Output of a DFT surrogate for materials that may not exist (not simulated directly).

At the ML-r2SCAN+rVV10 with HSE06 band edges level, interstitial Br in KNa3Br4 (Cmmm) (in the growth that favours it most) (remark: further charges may be stable) shows a formation energy (charge +1, Fermi level at VBM) of 0.84 eV. At the ML-r2SCAN+rVV10 with HSE06 band edges level, a F dopant on a Te site in Ag<sub>2</sub>ZnSiTe<sub>4</sub> (I-4) (in the growth that favours it most) (remark: further charges may be stable) shows a formation energy (charge +1, Fermi level at VBM) of 1.28 eV. At the ML-r2SCAN with HSE06 band edges level, Si vacancy in Mg4SiN4 (P21/c) (in the growth that favours it most) (remark: further charges may be stable) shows a formation energy (charge +1, Fermi level at VBM) of 4.40 eV. According to ML-r2SCAN with HSE06 band edges, a Si dopant on a C site in GeC (P3m1) (in the growth that favours it most) (remark: further charges may be stable) has a formation energy (charge +1, Fermi level at VBM) of 2.85 eV. According to ML-r2SCAN+rVV10 with HSE06 band edges, Ni on Al's site in Al2SbAs (I-42d) (in the growth that favours it most) (remark: further charges may be stable) has a formation energy (charge +1, Fermi level at VBM) of 2.43 eV. According to ML-r2SCAN+rVV10 with HSE06 band edges, a Pr dopant on a Sn site in K<sub>2</sub>Au<sub>2</sub>SnS<sub>4</sub> (P-1) (in the growth that favours it most) (remark: further charges may be stable) has a formation energy (charge +1, Fermi level at VBM) of 1.66 eV. According to ML-r2SCAN with HSE06 band edges, an Al-on-Zn antisite in AgZn<sub>2</sub>AlSe<sub>4</sub> (I-42m) (in the growth that favours it most) (remark: further charges may be stable) has a formation energy (charge +1, Fermi level at VBM) of -0.84 eV. According to ML-r2SCAN+rVV10 with HSE06 band edges, H at an interstitial site in Cd<sub>4</sub>TeSe<sub>2</sub>S (I-42m) (in the growth that favours it most) (remark: further charges may be stable) has a formation energy (charge +1, Fermi level at VBM) of 0.53 eV. At the ML-r2SCAN with HSE06 band edges level, a Cr dopant on an Al site in Al<sub>4</sub>CO<sub>4</sub> (Cmc2<sub>1</sub>) (in the growth that favours it most) (remark: further charges may be stable) shows a formation energy (charge +1, Fermi level at VBM) of 0.64 eV. At the ML-r2SCAN with HSE06 band edges level, Cl on O's site in CaMgP2O7 (P-1) (in the growth that favours it most) (remark: further charges may be stable) shows a formation energy (charge +1, Fermi level at VBM) of -1.68 eV. According to ML-r2SCAN with HSE06 band edges, a N dopant on an O site in NaBaP<sub>3</sub>O<sub>9</sub> (P2<sub>1</sub>2<sub>1</sub>2<sub>1</sub>) (in the growth that favours it most) (remark: further charges may be stable) has a formation energy (charge +1, Fermi level at VBM) of 1.80 eV. At the ML-r2SCAN with HSE06 band edges level, a F dopant on a S site in Mg<sub>6</sub>SeS<sub>5</sub> (C2/m) (in the growth that favours it most) (remark: further charges may be stable) shows a formation energy (charge +1, Fermi level at VBM) of -1.53 eV. At the ML-r2SCAN with HSE06 band edges level, a C dopant on a Bi site in Bi<sub>2</sub>OTe<sub>2</sub> (P4/nmm) (in the growth that favours it most) (remark: further charges may be stable) shows a formation energy (charge +1, Fermi level at VBM) of 3.22 eV. At the ML-r2SCAN+rVV10 with HSE06 band edges level, a Dy dopant on a Te site in GaTe (R3m) (in the growth that favours it most) (remark: further charges may be stable) shows a formation energy (charge +1, Fermi level at VBM) of 2.89 eV. According to ML-r2SCAN with HSE06 band edges, a N dopant on an O site in Ra<sub>3</sub>V<sub>2</sub>O<sub>8</sub> (R-3m) (in the growth that favours it most) (remark: further charges may be stable) has a formation energy (charge +1, Fermi level at VBM) of 0.30 eV. At the ML-r2SCAN with HSE06 band edges level, an I dopant on an O site in CsBePO<sub>4</sub> (Pna2<sub>1</sub>) (in the growth that favours it most) (remark: further charges may be stable) shows a formation energy (charge +1, Fermi level at VBM) of -0.42 eV.